# Predictions of a model fitted to DFT for possibly hypothetical materials (not simulated directly)

## amorphous B₆₂Si₃₈ (ρ = 2.282 g/cm³)
ML-r2SCAN+rVV10 results
remark: a learned potential made the glass; the potential biases the coordination
mean coordination: 5.1

## amorphous Y₅₂B₂₀Ti₂₈
ML-r²SCAN results
remark: a learned potential made the glass
mean coordination: 11.5

## amorphous Zr₆₉Mo₁₈Ni₁₃
ML-r²SCAN results
remark: a learned potential made the glass
mean coordination: 12.5

## amorphous Fe₇₉Al₁₀B₁₁
ML-r²SCAN results
remark: a learned potential made the glass
mean coordination: 12.3